Surrogate-model predictions

Task: estimate the surrogate r2SCAN+rVV10 result for a film of cubic TaC(100) on tetragonal NbP(101).
Answer: work of separation per unit area 2.2 J/m²

Task: estimate the surrogate r2SCAN+rVV10 result for a film of bcc Nb(100) on cubic CsCl(100) (remark: this method failed a lab check: work of separation).
Answer: work of separation per unit area 0.7 J/m²

Q: What does surrogate r2SCAN+rVV10 give for Fm-3m LaS(100) on C2/m Ga2O3(100) (remark: this method failed a lab check: work of separation)?
A: The work of separation per unit area is 1 J/m².

Task: estimate the surrogate r2SCAN+rVV10 result for a film of trigonal CaMg₂Bi₂(101̄1) on trigonal CaMg₂Sb₂(101̄1).
Answer: work of separation per unit area 1.1 J/m²

Q: What does surrogate r2SCAN+rVV10 give for P-3m1 TiSe2(0001) on Fd-3m NdMg2(111)?
A: The work of separation per unit area is 2.1 J/m².

Task: estimate the surrogate r2SCAN+rVV10 result for R-3m Ba3As2O8(01-12) on F-43m Li2AgSb(110).
Answer: work of separation per unit area 0.8 J/m²

Q: What does surrogate r2SCAN+rVV10 give for the RuAl(110)/CaO(110) interface (remark: this method failed a lab check: a work of adhesion's change between two substrates)?
A: The interface separation energy is 1.6 J/m².

Task: estimate the surrogate r2SCAN+rVV10 result for a film of hexagonal TaS₂(0001) on cubic SrTiO₃(100) (remark: this method failed a lab check: work of separation).
Answer: work of separation per unit area 0.7 J/m²

Q: What does surrogate r2SCAN+rVV10 give for the Pb(111)/baddeleyite-structured ZrO₂(111) interface (remark: this method failed a lab check: a work of adhesion's change between two substrates)?
A: The interface separation energy is 0.4 J/m².

Q: What does surrogate r2SCAN+rVV10 give for the Sn(100)/Li₂SiO₃(100) interface (remark: this method failed a lab check: a work of adhesion's change between two substrates)?
A: The interface separation energy is 0.3 J/m².

Q: What does surrogate r2SCAN+rVV10 give for a film of TiSi2-type RuAl₂(111) on cubic InSb(100)?
A: The work of separation per unit area is 1.4 J/m².

Q: What does surrogate r2SCAN+rVV10 give for a film of L12 ThRh₃(111) on rhombohedral MoS₂(0001) (remark: this method failed a lab check: work of separation)?
A: The work of separation per unit area is 1.5 J/m².

Q: What does surrogate r2SCAN+rVV10 give for a film of tetragonal MnPd(101) on orthorhombic YF₃(010) (remark: this method failed a lab check: work of separation)?
A: The work of separation per unit area is 0.5 J/m².

Q: What does surrogate r2SCAN+rVV10 give for Pm-3m MgAg(111) on Fd-3m Si(111) (remark: this method failed a lab check: work of separation)?
A: The work of separation per unit area is 2.3 J/m².

Task: estimate the surrogate r2SCAN+rVV10 result for a film of hexagonal C(0001) on A15 Nb₃Au(111).
Answer: work of separation per unit area 1.2 J/m²

Task: estimate the surrogate r2SCAN+rVV10 result for a film of tetragonal Zr₉S₂(001) on C15 ScNi₂(100).
Answer: work of separation per unit area 3.7 J/m²

Q: What does surrogate r2SCAN+rVV10 give for a film of bcc Mo(111) on hexagonal Ti(0001)?
A: The work of separation per unit area is 5.3 J/m².

Q: What does surrogate r2SCAN+rVV10 give for a film of columbite MgNb₂O₆(100) on olivine-type Ca₂GeO₄(010)?
A: The work of separation per unit area is 1.8 J/m².

Task: estimate the surrogate r2SCAN+rVV10 result for Fm-3m NdSe(100) on P42/mnm V8N(100).
Answer: work of separation per unit area 2.5 J/m²

Task: estimate the surrogate r2SCAN+rVV10 result for Au(001) on MoN(10−11) (δ-MoN structure) (remark: this method has passed no lab check, and failed one on pairs that react).
Answer: interface separation energy 2.5 J/m²

Q: What does surrogate r2SCAN+rVV10 give for a film of cubic K₂Pt(110) on β-PbF₂(110)?
A: The work of separation per unit area is 0.8 J/m².

Q: What does surrogate r2SCAN+rVV10 give for Im-3m Mo(100) on P21/c XeF3(11-1) (remark: this method failed a lab check: work of separation)?
A: The work of separation per unit area is 6.2 J/m².

Task: estimate the surrogate r2SCAN+rVV10 result for a film of cubic TiPtSn(110) on orthorhombic PbCl₂(100).
Answer: work of separation per unit area 1.1 J/m²

Q: What does surrogate r2SCAN+rVV10 give for P6/mmm NbB2(0001) on Im-3m Mo(110)?
A: The work of separation per unit area is 5.5 J/m².